compound; method; remark; result
aluminum silicon oxynitride glass (Si/(Al+Si) = 0.3, N/(N+O) = 0.24); ML-DFT-r2SCAN; a learned potential made the glass; estimated electronic gap counting tail states 3.42 eV
Al0.49Ta0.44Sc0.07O1.94 glass; ML-DFT-HSE06; a learned potential made the glass; estimated electronic gap counting tail states 4.94 eV
Si0.04Sb0.16Te0.5Se0.3 glass; ML-r2SCAN+D3; a learned potential made the glass; estimated energy gap excluding band tails 1.01 eV
melt-quenched amorphous SiScYOx (Si:Sc:Y = 80:12:8); ML-DFT-HSE06; a learned potential made the glass; estimated electronic gap counting tail states 5.90 eV
silicon yttrium oxynitride glass (Y/(Si+Y) = 0.13, N/(N+O) = 0.09); ML-DFT-HSE06; a learned potential made the glass; estimated electronic gap counting tail states 5.12 eV
Y0.52Si0.48O1.74 glass; ML-DFT-HSE06; a learned potential made the glass; estimated electronic gap counting tail states 5.66 eV
La0.62Si0.38O1.69 glass; ML-DFT-HSE06; a learned potential made the glass; estimated electronic gap counting tail states 5.50 eV
Ge0.22Sb0.26Se0.36S0.16 glass; ML-DFT-HSE06; a learned potential made the glass; estimated energy gap excluding band tails 1.83 eV
amorphous Mg55Si38Sr7 oxide; ML-DFT-r2SCAN; a learned potential made the glass; estimated electronic gap counting tail states 4.17 eV
Sr0.64Si0.31Ti0.05O1.36 glass; ML-DFT-r2SCAN; a learned potential made the glass; estimated electronic gap counting tail states 3.72 eV
Ge0.57As0.29Se0.14 glass; ML-DFT-HSE06; a learned potential made the glass; estimated energy gap excluding band tails 1.53 eV
La0.45Ti0.42Si0.13O1.775 glass; ML-DFT-r2SCAN; a learned potential made the glass; estimated electronic gap counting tail states 3.52 eV
Si0.37Sb0.21S0.42 glass; ML-DFT-HSE06; a learned potential made the glass; estimated energy gap excluding band tails 2.12 eV
Al0.81Si0.19O1.59 glass; ML-DFT-r2SCAN; a learned potential made the glass; estimated electronic gap counting tail states 4.27 eV
amorphous Ge23As49Te21Se7; ML-DFT-HSE06; a learned potential made the glass; estimated energy gap excluding band tails 1.49 eV
Ga0.84Al0.16O1.5 glass; ML-DFT-r2SCAN; a learned potential made the glass; estimated electronic gap counting tail states 3.23 eV